Surrogate-model predictions

Crystal	Method	Remark	Separation work [J/m^2]
P6/mmm FeSn(20-21) on Fm-3m LiBr(110)	surrogate r2SCAN+rVV10	this method failed a lab check: work of separation	0.37